## Au8PdSi2 (Immm)
ML-r²SCAN results
figure of merit ρλ along the optimal transport axis: 12.1 ×10⁻¹⁶ Ω m²